Approximate values: calculated results with some random noise added.

For C at the N position paired with B at the Ga position in GaN, we find the approximate HSE06 complex binding energy (neutral pair from neutral constituents, positive if bound) to be about 0.78 eV.
Using approximate HSE06, we find that the complex binding energy (neutral pair from neutral constituents, positive if bound) for a substitutional P dopant paired with a substitutional C dopant in Ge is 0.1 eV.
Result for K at the Sn position paired with In at the Sn position in α-SnO, approximate HSE06 level, complex binding energy (neutral pair from neutral constituents, positive if bound): about 0.4 eV.
In the approximate HSE06 description of a substitutional P dopant paired with a substitutional B dopant in diamond (C), the complex binding energy (neutral pair from neutral constituents, positive if bound) is about 6.16 eV.
In the case of Sc at the Hf position paired with Ga at the Hf position in ordered Hf0.5Zr0.5O2 (Pc, monoclinic, ordered alloy) (remark: the host may rearrange around Ga_Hf–Sc_Hf(0)), the complex binding energy (neutral pair from neutral constituents, positive if bound) from approximate HSE06 is 1.3 eV.
Result for Ta at the Hf position paired with Si at the Hf position in ferroelectric orthorhombic HfO2, approximate HSE06 level, complex binding energy (neutral pair from neutral constituents, positive if bound): about 0.39 eV.
The table lists the approximate HSE06 complex binding energy (neutral pair from neutral constituents, positive if bound) for a vacant Mg site paired with a vacant Mg site in MgO (remark: v_Mg–v_Mg(0) can rearrange into a lower defect; the host may rearrange around v_Mg–v_Mg(0)) as 1.0 eV.
Question: For interstitial H paired with B at the Si position in 3C-SiC (F-43m, cubic), what is the complex binding energy (neutral pair from neutral constituents, positive if bound) in approximate HSE06? Answer: 4.26 eV.
For the complex binding energy (neutral pair from neutral constituents, positive if bound) for W at the Hf position paired with Al at the Zr position in ordered Hf0.5Zr0.5O2 (Pc, monoclinic, ordered alloy), the approximate HSE06 value is about 2.98 eV.
Within approximate HSE06, the complex binding energy (neutral pair from neutral constituents, positive if bound) for interstitial F paired with Sn at the Si position in alpha-quartz SiO2 (remark: Sn_Si–F_i can rearrange into a lower defect; F_i can rearrange into a lower defect) comes to about 0.76 eV.
This section concerns Ti at the Mg position paired with Al at the Mg position in MgO, whose complex binding energy (neutral pair from neutral constituents, positive if bound) in approximate HSE06 is about -0.16 eV.
System: interstitial C paired with Sc at the Si position in 4H-SiC; functional: approximate HSE06; complex binding energy (neutral pair from neutral constituents, positive if bound): about 2.36 eV.
For a substitutional Sn dopant paired with a substitutional Al dopant in Ge, approximate HSE06 gives the complex binding energy (neutral pair from neutral constituents, positive if bound) as about 0.44 eV.
The complex binding energy (neutral pair from neutral constituents, positive if bound) that approximate HSE06 assigns to Ga on Zn's site next to Li on Zn's site in InGaZnO4 (P2/m, an ordered alloy) is about 2.85 eV.
Result for a vacant O site paired with Ag at the Zn position in ZnO, approximate HSE06 level, complex binding energy (neutral pair from neutral constituents, positive if bound): 2.12 eV.
Question: For Ti at the Al position paired with Ge at the Al position in sapphire (Al2O3), what is the complex binding energy (neutral pair from neutral constituents, positive if bound) in approximate HSE06? Answer: about 0.86 eV.
